Formula	Symmetry	Case	Method	Formation energy [eV]
WSi2N4	R-3m, no. 166	neutral N-site vacancy, N-rich	ML-r2SCAN	4.7
Sc4RuCe3	P4/mmm, no. 123	neutral Sc-site vacancy, Sc-rich	ML-r2SCAN	1.5